Approximate values from a learned model for known or invented materials (not first-principles results).

formula	space group	method	remark	estimated band gap [eV]
dysprosium platinum antimonide DyPt4Sb2	P4_2/mnm	ML-r²SCAN	4f levels left out	0.00
SiTaO4	Cmmm	ML-GGA-PBEsol	-	0.05
Mg-In-Ga compound Mg4In5Ga	P-1	ML-r2SCAN+rVV10	-	0.00
manganese titanium antimonide Mn2TiSb	P4/mmm	ML-r²SCAN	-	0.00
iron thallium nitride Fe3Tl7N10	R3m	ML-r²SCAN	-	0.00
hafnium germanide Hf3Ge	I-4	ML-r²SCAN	-	0.00
ZrSiAl2	P4/mmm	ML-r²SCAN	-	0.00
Ca-Zr-Bi compound CaZr4Bi5	Immm	ML-r2SCAN+rVV10	-	0.00